Surrogate-model predictions

I41/amd Sn(101) on Pm-3m HoHg(111)
functional: surrogate r2SCAN+rVV10
work of interfacial separation: 2.14 J m⁻²

Cu₂GeSe₃ (010) covered by MgGeP₂ (110)
functional: surrogate r2SCAN+rVV10
work of interfacial separation: 1.56 J m⁻²

PrScO₃ (100) covered by Cu₃TaS₄ (110)
functional: surrogate r2SCAN+rVV10
work of interfacial separation: 1.12 J m⁻²

Cu (111) coating on V-terminated A15-type V₃Si (001)
functional: surrogate r2SCAN+rVV10
remark: this method has passed no lab check, and failed one on pairs that react
work of separation (WoS): 3.2 J m⁻²

RbLaO₂ (0001) covered by Cu₂GeTe₃ (101)
functional: surrogate r2SCAN+rVV10
remark: this method failed a lab check: work of separation
work of interfacial separation: 0.4 J m⁻²

P63/mmc Mg(0001) on P63mc ZnO(11-20)
functional: surrogate r2SCAN+rVV10
remark: this method failed a lab check: work of separation
work of interfacial separation: 1.46 J m⁻²

BaSiO₃ (001) covered by NbTe₄ (111)
functional: surrogate r2SCAN+rVV10
remark: this method failed a lab check: work of separation
work of interfacial separation: 0.31 J m⁻²

Co (0001) coating on molybdenum disilicide-type WSi₂ (110)
functional: surrogate r2SCAN+rVV10
remark: this method has passed no lab check, and failed one on pairs that react
work of separation (WoS): 4.25 J m⁻²